{"formula": "TaLaSn", "sg": "Fdd2", "xc": "ML-r2SCAN", "λ at the reflectance dip [nm]": 508}
{"formula": "VSn2Si", "sg": "I4/mmm", "xc": "ML-r2SCAN", "λ at the reflectance dip [nm]": 510}
{"formula": "Fe8RuAg2", "sg": "Immm", "xc": "ML-r2SCAN", "λ at the reflectance dip [nm]": 460}
{"formula": "ScGaRuIr", "sg": "F-43m", "xc": "ML-r2SCAN", "λ at the reflectance dip [nm]": 482}
{"formula": "SnGaAl2", "sg": "P-1", "xc": "ML-r2SCAN", "λ at the reflectance dip [nm]": 605}
{"formula": "Ba4PdAu2", "sg": "C2/m", "xc": "ML-r2SCAN", "λ at the reflectance dip [nm]": 434}
{"formula": "Hf3Se", "sg": "Pm-3m", "xc": "ML-r2SCAN", "λ at the reflectance dip [nm]": 471}
{"formula": "Sc2Ga3Co5Rh10", "sg": "P213", "xc": "ML-r2SCAN", "λ at the reflectance dip [nm]": 525}
{"formula": "Sc4Rh2ZrIn", "sg": "R-3m", "xc": "ML-r2SCAN", "λ at the reflectance dip [nm]": 511}
{"formula": "Mg2NiRuGe2", "sg": "Ibam", "xc": "ML-r2SCAN", "λ at the reflectance dip [nm]": 440}
{"formula": "Ca4Co3Cu16", "sg": "P3121", "xc": "ML-r2SCAN", "λ at the reflectance dip [nm]": 518}
{"formula": "Ru5Pd4Si", "sg": "P4/mmm", "xc": "ML-r2SCAN", "λ at the reflectance dip [nm]": 432}
{"formula": "CaNi4Ge2", "sg": "I4/mcm", "xc": "ML-r2SCAN", "λ at the reflectance dip [nm]": 447}
{"formula": "ScHfNi4Ga2", "sg": "P-6m2", "xc": "ML-r2SCAN", "λ at the reflectance dip [nm]": 511}
{"formula": "Sc3Hf7C9", "sg": "Cmcm", "xc": "ML-r2SCAN", "λ at the reflectance dip [nm]": 510}
{"formula": "LaY2AlC", "sg": "P4/mmm", "xc": "ML-r2SCAN", "λ at the reflectance dip [nm]": 581}